Crystal & Space group & Method & Vibrational free energy (50 K) [meV/atom] \\
\hline
tetragonal SrCu2Ge2 & I4/mmm, tetragonal & ML-r2SCAN meta-GGA & 25.4 \\
arsenopyrite-type RuSbS & - & ML-r2SCAN meta-GGA & 42.9 \\
orthorhombic Li2CuSiO4 & Pnma, orthorhombic & ML-r2SCAN meta-GGA & 83.1 \\
tetragonal Ca2ThS6 & P42/nmc, tetragonal & ML-r2SCAN+rVV10 & 36.0 \\